LaBiIr2Te4 (P2/m, No. 10) / ML-r²SCAN+rVV10 / DOS at the Fermi level (SOC included) 0.224 per eV per atom
CaAlSn (P-6m2, No. 187) / ML-DFT-r2SCAN / hyperbolic bandwidth 0.001 eV